At the ML-r²SCAN on a learned potential's paths level, Rh migration by the interstitial mechanism in VRh2 (space group I-4m2) (path: the easiest) shows a migration energy ΔE_m of 0.4 eV.

According to ML-r²SCAN+rVV10 on a learned potential's paths, S interstitial migration in Bi4Sb4S9 (space group P-4m2) (path: the easiest) has a migration energy ΔE_m of 0.6 eV.

At the ML-HSE06 on a learned potential's paths level, Na interstitial migration in NaBiMo2O8 (space group C2/m) (ion charge: 1, path: the easiest) shows a migration energy ΔE_m of 0.6 eV.

At the ML-r²SCAN+rVV10 on a learned potential's paths level, Ga migration by the interstitial mechanism in GaAl3Te6 (space group P1) (charge: 2, path: the easiest) shows a migration energy ΔE_m of 0.7 eV.

At the ML-r²SCAN on a learned potential's paths level, Nb vacancy migration in Ti2NbTl (space group Cmcm) (path: the easiest) shows a migration energy ΔE_m of 1.6 eV.

At the ML-r²SCAN+rVV10 on a learned potential's paths level, Ac interstitial migration in AcLu3Se4O2 (space group P4_2/nnm) (ion charge: 3, path: the easiest) shows a migration energy ΔE_m of 1.4 eV.

At the ML-HSE06 on a learned potential's paths level, O vacancy migration in zirconium(IV) oxide (space group P4_2/mnm) (ion charge: -2, path: the easiest) shows a migration energy ΔE_m of 1.1 eV.

At the ML-r²SCAN on a learned potential's paths level, In vacancy migration in NiIn2Te4 (space group R-3m) (ion charge: 2, path: the easiest) shows a migration energy ΔE_m of 0.9 eV.

According to ML-HSE06 on a learned potential's paths, Mo vacancy migration in Fe2MoO6 (space group I4_1md) (ion charge: 2, path: the easiest) has a migration energy ΔE_m of 2.1 eV.

According to ML-r²SCAN+rVV10 on a learned potential's paths, Sc vacancy migration in Sc4Te3 (space group R-3m) (path: the easiest) has a migration energy ΔE_m of 1.4 eV.

According to ML-r²SCAN on a learned potential's paths, Ac migration by the vacancy mechanism in Ac2Sn2O7 (space group Fd-3m) (charge: 3, path: the easiest) has a migration energy ΔE_m of 2.9 eV.

At the ML-HSE06 on a learned potential's paths level, Ba migration by the vacancy mechanism in BaGa4O7 (space group C2/c) (charge: 2, path: the easiest) shows a migration energy ΔE_m of 2.9 eV.

At the ML-r²SCAN on a learned potential's paths level, H vacancy migration in dihydrogen monoxide (space group Fm-3m) (ion charge: 1, path: the easiest) shows a migration energy ΔE_m of 0.3 eV.

According to ML-r²SCAN on a learned potential's paths, Mg migration by the vacancy mechanism in Mg5Si (space group R-3m) (path: the easiest) has a migration energy ΔE_m of 0.3 eV.

According to ML-r²SCAN on a learned potential's paths, Ag migration by the interstitial mechanism in AgZn2F6 (space group C2/m) (path: the easiest) has a migration energy ΔE_m of 0.3 eV.

According to ML-r²SCAN on a learned potential's paths, Ir migration by the interstitial mechanism in IrAs (space group P63/mmc) (path: the easiest) has a migration energy ΔE_m of 1.3 eV.